Estimates, from a fitted model

ML-estimated refraction index
tetragonal CuMgSe2 (I-42d) | 2.47
Al2CuH7NO10 | 1.60
Hf4S6N10O5 | 2.08
Eu2Al0.25Ga0.75O4F | 1.94
Sr3Sc2O5Se | 2.08
Li6CaO4 | 1.69
Rb2CuBr4H4O2 | 1.71
cubic K2Mg2Se3O12 (P2_13) | 1.60
ScI3 | 2.30
NdSc3B4O12 | 1.84
La3AlS6 | 2.55
In3Ge3N7 | 2.46
YbZn0.61Mn0.39O3 | 2.28
K12Cd4SnCl6O9 | 1.65
Lu2B2Cl2O5 | 1.73
NaNiPO4 | 1.65
Tm1.95Y0.05Si2O7 | 1.74
CsC2N3 | 1.57
SeF6 | 1.33
SnCl4 | 1.68
Tl2SiTe3 | 3.59
Cs2Mg2Se3O12 | 1.61
Cs3LiFe2NiF12 | 1.53
H4NiI2O2 (Pmna) | 1.92
Pd2N2O | 3.57
ZnSb8Se6S7 | 3.92
Eu2Cs3ZnF9 | 1.51
BaPrAgAsP | 3.71
Ir2MgO6Pd | 1.73
HNO3 | 1.57
monoclinic NbH9N3F5 (P2_1/c) | 1.53
Cs2AgBiCl5.92Br0.08 | 1.99